Output of a DFT surrogate (not calculations)

When CaZn2Se3 [I4/mmm] is calculated with ML-r²SCAN+rVV10, the E_form is -1.13 eV/atom.
We ran ML-r²SCAN with HSE06 band edges on Sr on Ca's site in CaF2 [Pnma] (remark: further charges may be stable) and found that its (0/+1) thermodynamic transition level above the valence band edge is 2.43 eV.
When SiO2/HfO2 (amorphous, oxide dipole layer with In/W = 50/50) is calculated with ML-DFT-r2SCAN (remark: a learned potential made the glass; this method failed a lab check; the HfO2 is largely crystalline), the ΔVT is -0.205 V.
We ran ML-r²SCAN with HSE06 band edges on the ZrZn2/3C-SiC (110) metal-semiconductor junction (remark: this method failed a lab check) and found that its Schottky barrier Φn is 0.52 eV.
When the GaAs0.125Sb0.875/In0.875Al0.125As0.5625Sb0.4375 heterojunction (substrate: InAs(001)) is calculated with ML-HSE06 with spin–orbit coupling (remark: this method failed a lab check), the VBM of GaAs0.125Sb0.875 relative to In0.875Al0.125As0.5625Sb0.4375 is 0.19 eV.
We ran ML-DFT-r2SCAN on SiO2/HfO2 (amorphous, oxide dipole layer with Th/B = 75/25) (remark: a learned potential made the glass; this method failed a lab check; the HfO2 is largely crystalline) and found that its ΔVT is -0.379 V.
We ran ML-HSE06 with spin–orbit coupling on the In0.9375Al0.0625As0.875Sb0.125/Zn0.625Cd0.375S heterojunction (substrate: In0.1875Ga0.8125P(001)) (remark: this method failed a lab check) and found that its CBM of Zn0.625Cd0.375S relative to In0.9375Al0.0625As0.875Sb0.125 is 0.53 eV.
When amorphous tin indium gallium oxide (Sn0.48In0.39Ga0.13O1.74) is calculated with ML-r²SCAN+rVV10 (remark: a learned potential made the glass), the Young's modulus of elasticity is 120 GPa.
We ran ML-DFT-r2SCAN on Ba2MgPtAu [P4/nmm] and found that its E_form is -0.72 eV/atom.
When the ZrMo2/InGaP2 (110) metal-semiconductor junction is calculated with ML-DFT-r2SCAN, the specific interfacial energy is -0.25 J m⁻².
When a-Zr–As–Se (5 at.% Zr, 65 at.% As and 30 at.% Se) is calculated with ML-r²SCAN+D3 (remark: a learned potential made the glass), the formation energy is -0.04 eV/atom.
We ran ML-r²SCAN+rVV10 on a-Sn0.52Zn0.32Ga0.08Hf0.08Ox (remark: a learned potential made the glass) and found that its mass density (ρ) is 6.57 g/cm3.
We ran ML-DFT-r2SCAN on KV5S8 [Cm] and found that its E_form is -1.29 eV/atom.
When ScIn3 [Pm-3m] is calculated with ML-r²SCAN+rVV10, the bulk modulus is 69 GPa.
When Ca3Pd2Sn2 [Pbcm] is calculated with ML-DFT-PBEsol, the bulk modulus is 60 GPa.
We ran ML-HSE06 with spin–orbit coupling on the In0.25Al0.75P/GaAs0.4375P0.5625 heterojunction (substrate: Ge(110)) (remark: this method failed a lab check) and found that its VBM of In0.25Al0.75P relative to GaAs0.4375P0.5625 is -0.67 eV.